Predictions of a model fitted to DFT for real and hypothetical materials (not simulated directly):

Calculations on Mg2Zr2Pt3 (R3m, #160) with ML-r2SCAN yield a plasma frequency of 1.84 eV.

With ML-r2SCAN, we obtain for Mg4Ir3 (P-6m2) a plasma frequency of 4.15 eV.

Calculations on Sc2MgSi2 (P4/mbm, #127) with ML-r2SCAN yield a plasma energy in r2SCAN of 2.77 eV.

Calculations on Zr4CrRh3 (P4/mmm, #123) with ML-r2SCAN yield a plasma frequency of 4.12 eV.

With ML-r2SCAN, we obtain for CaAu4Sn (F-43m, #216) a plasma frequency of 2.25 eV.

With ML-r2SCAN, we obtain for Ba4Ca7La8Mg5Ag28 (Imm2, #44) a plasma frequency of 2.51 eV.

Calculations on HoYRu2B4 (Pmn21, #31) with ML-r2SCAN yield a plasma frequency of 2.35 eV.

With ML-r2SCAN, we obtain for Ho9Tm3Al4Cu3 (P-6m2, #187) a plasma frequency of 1.82 eV.

With ML-r2SCAN, we obtain for TaZn20Ga6Cu4 (Cmm2, #35) a plasma frequency of 4.18 eV.

Calculations on Ca2La10Al3In3 (P63/mcm, #193) with ML-r2SCAN yield a plasma frequency of 1.62 eV.

With ML-r2SCAN, we obtain for BaAlIn9Au5 (Immm, #71) a plasma frequency of 4.64 eV.

With ML-r2SCAN, we obtain for Ba2Pt7Ga12 (P-6, #174) a plasma frequency of 3.44 eV.

With ML-r2SCAN+rVV10, we obtain for Rb2Sc2Bi2S (I4/mmm, #139) a plasma frequency of 1.33 eV.

With ML-r2SCAN, we obtain for CaRh3In2 (Imma, #74) a plasma frequency of 4.13 eV.

With ML-r2SCAN, we obtain for DyOsB4 (Pbam, #55) a plasma frequency of 2.86 eV.

With ML-r2SCAN, we obtain for Ta7Mo (C2/m, #12) a plasma frequency of 6.66 eV.